Rough figures, taken from calculations and perturbed at random

{"compound": "wurtzite GaN", "system": "interstitial Au atoms in the +1 charge state", "method": "approximate r2SCAN", "migration energy (within the (0 0 1) plane) [eV]": 1.15}
{"compound": "ZrO2", "space_group": "P21/c", "system": "migration of interstitial nitrogen, monoclinic, charge -3", "method": "approximate HSE06", "remark": "The r2SCAN search in 96 sites also met a path whose top is at only about 1.2 eV", "kinetic barrier to long-range diffusion (within the (1 0 0) plane) [eV]": 1.88}
{"compound": "SiC", "space_group": "P63mc", "system": "Ru migration by the interstitial mechanism, 4H, charge +2", "method": "approximate r2SCAN", "migration energy (within the (0 0 1) plane) [eV]": 3.78}
{"compound": "HfO2", "system": "As_int^+3, monoclinic", "method": "approximate r2SCAN", "activation energy for migration (along [1 0 1]) [eV]": 3.38}
{"compound": "ZnS", "space_group": "F-43m", "system": "interstitial vanadium diffusion, zinc-blende, q = +2, unpaired electrons: 3", "method": "approximate DFT-r2SCAN", "remark": "By the program's test, r2SCAN's top is a crossing of two electronic states, and not a smooth saddle", "migration barrier for 3D diffusion [eV]": 1.98}
{"compound": "rutile TiO2", "system": "+3 state of In interstitial", "method": "approximate r2SCAN", "remark": "In r2SCAN a form with the displaced host atom further from the guest, or the host further rearranged, lies up to 0.5 eV below the lowest compact form", "migration barrier (in all three dimensions) [eV]": 1.14}
{"compound": "SnO", "space_group": "P4/nmm", "system": "Al interstitial in the +1 charge state, tetragonal", "method": "approximate r2SCAN", "remark": "r2SCAN's barrier changed by +0.39 eV from the smaller supercell to the larger, so it may not be converged in the cell's size", "migration enthalpy (within the (0 0 1) plane) [eV]": 2.23}
{"compound": "LaAlO3", "space_group": "R-3c", "system": "+2 state of Ag interstitial, rhombohedral, unpaired electrons: 1", "method": "approximate HSE06", "energy barrier for diffusion (excluding formation) (in all three dimensions) [eV]": 1.72}
{"compound": "WSe2", "space_group": "P63/mmc", "system": "vacancy-mediated oxygen diffusion, bulk 2H, on Se's site, paired with a vacancy of Se, charge 0", "method": "approximate r2SCAN", "migration barrier (within the (0 0 1) plane) [eV]": 3.47}
{"compound": "AlAs", "space_group": "F-43m", "system": "Zn in interstitial configuration carrying total charge 0, zinc-blende", "method": "approximate r2SCAN", "diffusion barrier (in all three dimensions) [eV]": 1.33}
{"compound": "zircon, ZrSiO4", "system": "F_O with a neighbouring V_O in the +3 charge state", "method": "approximate HSE06", "remark": "The r2SCAN search in 324 sites also met a path whose top is at only about 2.3 eV", "migration enthalpy (in all three dimensions) [eV]": 3.12}
{"compound": "AlN", "space_group": "P63mc", "system": "vacancy-mediated O diffusion, wurtzite, on N's site, paired with a vacancy of N, charge +2", "method": "approximate r2SCAN", "remark": "The guest and the vacancy have formal charges of one sign, so they may repel, and be kept together only by the definition", "activation energy for migration (within the (0 0 1) plane) [eV]": 4.87}
{"compound": "WS2", "space_group": "P63/mmc", "system": "+1 state of Ag interstitial, bulk 2H", "method": "approximate r2SCAN", "energy barrier for diffusion (excluding formation) (within the (0 0 1) plane) [eV]": 0.78}
{"compound": "Al2O3", "system": "vacancy-assisted Cl on O sites (with V_O) carrying total charge +1, corundum", "method": "approximate HSE06", "remark": "At the highest saddle the closed shell isn't the lowest electronic state", "rate-limiting migration barrier (within the (0 0 1) plane) [eV]": 5.1}
{"compound": "BeO", "space_group": "P63mc", "system": "migration of interstitial Ca, wurtzite, charge +2", "method": "approximate HSE06", "remark": "r2SCAN's barrier changed by +0.30 eV from the smaller supercell to the larger, so it may not be converged in the cell's size", "migration barrier (within the (0 0 1) plane) [eV]": 2.15}
{"compound": "CaF2", "system": "Si_i carrying total charge 0, fluorite-type", "method": "approximate r2SCAN", "migration barrier (in all three dimensions) [eV]": 0.75}
{"compound": "GeO2", "system": "interstitially diffusing H, q = +1, α-quartz", "method": "approximate HSE06", "rate-limiting migration barrier (in all three dimensions) [eV]": 0.2}
{"compound": "bulk hexagonal BN", "system": "Ni atom at an interstitial site with charge 0", "method": "approximate HSE06", "migration barrier (within the (0 0 1) plane) [eV]": 0.69}
{"compound": "W", "space_group": "Im-3m", "system": "Ni on W moving with a neighbouring V_W, bcc", "method": "approximate r2SCAN", "migration barrier (in all three dimensions) [eV]": 1.48}
{"compound": "zinc-blende GaP", "system": "H on interstitial sites in the -1 charge state", "method": "approximate r2SCAN", "diffusion barrier (in all three dimensions) [eV]": 1.15}
{"compound": "MoS2", "system": "diffusing Sn interstitials carrying total charge 0, bulk 2H, unpaired electrons: 2", "method": "approximate r2SCAN", "remark": "r2SCAN's barrier changed by -0.24 eV from the smaller supercell to the larger, so it may not be converged in the cell's size; In r2SCAN, at the lowest form, 2.0 electrons are in levels that lie above the host's conduction edge or under 0.15 eV below it, so they may be the host's, and the defect may not hold this charge there; In r2SCAN, at the highest saddle, 1.0 electrons are in levels that lie above the host's conduction edge or under 0.15 eV below it, so they may be the host's, and the defect may not hold this charge there; If the spin changes on the way, to 0 unpaired electrons, the barrier in r2SCAN could be as low as 0.82 eV", "energy barrier for diffusion (excluding formation) (within the (0 0 1) plane) [eV]": 0.63}
{"compound": "Ge", "space_group": "Fd-3m", "system": "Zn migration by the interstitial mechanism, diamond-cubic, charge +2", "method": "approximate HSE06", "migration energy (in all three dimensions) [eV]": 0}